Approximate values from a learned model for real and hypothetical materials (not calculations).

ML-DFT-r2SCAN run on Ga9Fe6Bi15Au10 (C2/c) finished: average interband dielectric loss factor ε″ over the 800–2500 nm band = 59
ML-DFT-r2SCAN run on Ti2Ir3Ru3 (Pmmm) finished: average interband dielectric loss factor ε″ over the 800–2500 nm band = 46
ML-DFT-r2SCAN run on Al5AuGe (Cmmm) finished: average interband dielectric loss factor ε″ over the 800–2500 nm band = 44
ML-DFT-r2SCAN run on Mg3Ga4In (Pmma) finished: average interband dielectric loss factor ε″ over the 800–2500 nm band = 86
ML-DFT-r2SCAN run on Ba2Sr3Al3Ge4 (P-62m) finished: average interband dielectric loss factor ε″ over the 800–2500 nm band = 10
ML-DFT-r2SCAN run on LaNi2P2 (P321) finished: average interband dielectric loss factor ε″ over the 800–2500 nm band = 32
ML-DFT-r2SCAN run on VTe3Pd3Au5 (Immm) finished: average interband dielectric loss factor ε″ over the 800–2500 nm band = 32
ML-DFT-r2SCAN run on SrLi16Cd2CoP2Ru (R-3m) finished: average interband dielectric loss factor ε″ over the 800–2500 nm band = 24
ML-DFT-r2SCAN run on Nb3GaC (Cmcm) finished: average interband dielectric loss factor ε″ over the 800–2500 nm band = 36
ML-DFT-r2SCAN run on V2Mo (P2_1/m) finished: average interband dielectric loss factor ε″ over the 800–2500 nm band = 49
ML-DFT-r2SCAN run on Ca2Zr8Al10ReNi2 (P4/mmm) finished: average interband dielectric loss factor ε″ over the 800–2500 nm band = 38
ML-DFT-r2SCAN run on Ti2Cu2Ag15 (P3_1) finished: average interband dielectric loss factor ε″ over the 800–2500 nm band = 54
ML-DFT-r2SCAN run on Ti3Pd (Pm-3n) finished: average interband dielectric loss factor ε″ over the 800–2500 nm band = 55
ML-DFT-r2SCAN run on Nb4Ga2TiN (P-3m1) finished: average interband dielectric loss factor ε″ over the 800–2500 nm band = 37
ML-DFT-r2SCAN run on Ca6Al8In4Fe9Au3 (Pmm2) finished: average interband dielectric loss factor ε″ over the 800–2500 nm band = 37
ML-DFT-r2SCAN run on ScSe3 (P21/m) finished: average interband dielectric loss factor ε″ over the 800–2500 nm band = 6
ML-DFT-r2SCAN run on SrRh2Sb5 (Immm) finished: average interband dielectric loss factor ε″ over the 800–2500 nm band = 30
ML-DFT-r2SCAN run on TiGe7P7Pd7W (P3m1) finished: average interband dielectric loss factor ε″ over the 800–2500 nm band = 30
ML-DFT-r2SCAN run on Nb2ZnSi2Pd (P6_3mc) finished: average interband dielectric loss factor ε″ over the 800–2500 nm band = 38
ML-DFT-r2SCAN run on Sc6As2Se3S (C2/m) finished: average interband dielectric loss factor ε″ over the 800–2500 nm band = 15
ML-r²SCAN+rVV10 run on Ba2AuAs3 (Fmmm) finished: average interband dielectric loss factor ε″ over the 800–2500 nm band = 11
ML-r²SCAN+rVV10 run on TaNi2Cr2Se (P2_1/m) finished: average interband dielectric loss factor ε″ over the 800–2500 nm band = 32
ML-r²SCAN+rVV10 run on Ni2SnAsSe4 (I4/mmm) finished: average interband dielectric loss factor ε″ over the 800–2500 nm band = 35
ML-DFT-r2SCAN run on SrTaO3 (Pnma) finished: average interband dielectric loss factor ε″ over the 800–2500 nm band = 0
ML-DFT-r2SCAN run on VCo4In (F-43m) finished: average interband dielectric loss factor ε″ over the 800–2500 nm band = 54
ML-DFT-r2SCAN run on NbNi2P2 (I4/mmm) finished: average interband dielectric loss factor ε″ over the 800–2500 nm band = 37
ML-DFT-r2SCAN run on Sc2GaRh (Immm) finished: average interband dielectric loss factor ε″ over the 800–2500 nm band = 30
ML-DFT-r2SCAN run on Sc3NiRh2In3 (P-3m1) finished: average interband dielectric loss factor ε″ over the 800–2500 nm band = 36
ML-DFT-r2SCAN run on Ca2YAu9 (R-3m) finished: average interband dielectric loss factor ε″ over the 800–2500 nm band = 41
ML-DFT-r2SCAN run on AgZnGa4 (P222) finished: average interband dielectric loss factor ε″ over the 800–2500 nm band = 97
ML-DFT-r2SCAN run on Mg3Pd3In2 (Pmmm) finished: average interband dielectric loss factor ε″ over the 800–2500 nm band = 27
ML-DFT-r2SCAN run on Ti2RuGe (P4/mmm) finished: average interband dielectric loss factor ε″ over the 800–2500 nm band = 37